Output of a DFT surrogate for known or invented materials (not simulated directly).

We ran ML-hybrid DFT (HSE06) on Sn on In's site in AgZnInTe3 (Cm) (remark: further charges may be stable) and found that its (0/+) level relative to the valence band maximum is 0.7 eV.

When an isolated Sr impurity in cubic Pt (Fm-3m, #225) is calculated with ML-DFT (r2SCAN), the solution energy relative to the elemental solute is -0.4 eV.

We ran ML-r²SCAN with HSE06 band edges on a manganese dopant on a calcium site (MnCa) in cuspidine (Ca₄Si₂O₇F₂) (remark: further charges may be stable) and found that its (0/+) level relative to the valence band maximum is 2.3 eV.

When single-layer germanium selenide contacted by zinc(10-10) is calculated with ML-r²SCAN+rVV10 with HSE06 band edges (remark: this method failed a lab check), the n-type Schottky barrier height is 0.9 eV.

When orthorhombic Sr₂VN₃ (Cmc2₁, #36) is calculated with ML-DFT (r2SCAN), the electron effective mass is 1.1 m_e.

We ran ML-r²SCAN+rVV10 on rhombohedral AgIn₂S₃Cl (R-3m, #166) and found that its compression modulus is 65 GPa.

When the (001) tetragonal NdTiIn surface (P4/nmm, #129) is calculated with ML-DFT (r2SCAN), the O adsorption energy (r2SCAN) is -1.8 eV.

When Fe5AsS3 (P4mm) is calculated with ML-DFT (r2SCAN), the predicted band gap Eg is 0.0 eV.

We ran ML-DFT (r2SCAN) on orthorhombic YCr₂SiC (Cmcm, #63) and found that its predicted band gap Eg is 0.0 eV.

When the (011) surface of LiAlTeSe (Pna21) is calculated with ML-r²SCAN+rVV10, the surface energy per unit area is 0.5 J m⁻².

When Au4In2SnBi (Fmmm) is calculated with ML-DFT (r2SCAN), the plasma frequency ωp is 7.9 eV.

We ran ML-DFT (r2SCAN) on amorphous Zn42Mg29Sn21Ga8 oxide (remark: a learned potential made the glass) and found that its εs is 13.

We ran ML-DFT-PBEsol on the (110) orthorhombic Si₂TeN₂ surface (Cmc2₁, #36) and found that its VBM depth below vacuum is 5.6 eV.

When the In₀.₃₁₂₅Ga₀.₆₈₇₅As₀.₂₅Sb₀.₇₅–GaAs₀.₀₆₂₅Sb₀.₉₃₇₅ heterointerface, strained to Al₀.₆₈₇₅Ga₀.₃₁₂₅Sb (110) is calculated with ML-HSE06+SOC (remark: this method failed a lab check), the ΔEc (GaAs₀.₀₆₂₅Sb₀.₉₃₇₅ relative to In₀.₃₁₂₅Ga₀.₆₈₇₅As₀.₂₅Sb₀.₇₅) is 0.2 eV.

We ran ML-r²SCAN with HSE06's shift on amorphous 49.7SiO₂–30.1BaO–16.6GeO₂–3.6B₂O₃ (mol%) (remark: a learned potential made the glass; this method failed a lab check) and found that its predicted Tauc band gap is 5.7 eV.

When Sc2TiO5 (Pnma) is calculated with ML-DFT (r2SCAN), the static dielectric constant κ is 27.

When hexagonal thulium(0001) on top of cubic strontium oxide (100) is calculated with ML-r²SCAN+rVV10 (remark: this method failed a lab check), the interfacial work of separation is 1.1 J m⁻².

We ran ML-hybrid DFT (HSE06) on rhombohedral BaNb₂O₃(PO₄)₂ (R-3m, #166) and found that its electronic part of the relative permittivity (εel) is 3.5.

When bilayer LiIO2 is calculated with ML-r²SCAN+rVV10 (remark: this method failed a lab check), the work of adhesion is 0.42 J m⁻².

We ran ML-r²SCAN+rVV10 on trigonal SiP₂O₆F₂ (P-3, #147) and found that its formation energy is -2.7 eV per atom.

We ran ML-r²SCAN+rVV10 on amorphous Si₇Te₃₉Se₅₄ (remark: a learned potential made the glass) and found that its mass per unit volume is 4.8 g/cc.

We ran ML-DFT (r2SCAN) on cubic LaBe₁₂Pt (Fm-3c, #226) and found that its modulus of rigidity is 110 GPa.

We ran ML-DFT (r2SCAN) on the (20-1) monoclinic Mg₃ZrTi₂N₆ surface (C2/m, #12) and found that its surface energy per unit area is 1.3 J m⁻².

We ran ML-DFT (r2SCAN) on the (0001) surface of BaIrNbO6 (P312) (from the bulk band edges) and found that its VBM depth below vacuum is 2.9 eV.

When the strontium titanate–lead metastannate heterointerface, strained to SrSnO₃ (001) is calculated with an ML model of a dielectric-dependent hybrid+SOC (remark: this method failed a lab check), the ΔEc (PbSnO₃ relative to SrTiO₃) is 0.1 eV.

When the (011) orthorhombic GaSi surface (Pnma, #62) is calculated with ML-RPBE, the energy of oxygen adsorption with the revised Perdew–Burke–Ernzerhof (RPBE) functional is -0.5 eV.

When a platinum(111) coating on Zr-terminated zirconium tin carbide (0001) is calculated with ML-r²SCAN+rVV10 (remark: this method failed a lab check), the interfacial work of separation is 5.9 J m⁻².

When the (001) tetragonal Ho₂Se₃ surface (P-4m2, #115) is calculated with ML-DFT (r2SCAN), the surface energy per unit area is 0.5 J m⁻².

We ran ML-DFT (r2SCAN) on trigonal BiCoSeO₆ (P-31c, #163) and found that its compression modulus is 169 GPa.

When the (11-20) rhombohedral CuNi₂S₃ surface (R3m, #160) is calculated with ML-r²SCAN+rVV10, the surface energy per unit area is 0.9 J m⁻².

When monoclinic Y₆RhAu (C2/m, #12) is calculated with ML-r²SCAN+rVV10, the formation energy is -0.4 eV per atom.

We ran ML-r²SCAN+rVV10 on indium monoselenide (0001) [P6₃/mmc] on top of monoclinic zirconium trisulfide (001) (remark: this method failed a lab check) and found that its interfacial work of separation is 0.2 J m⁻².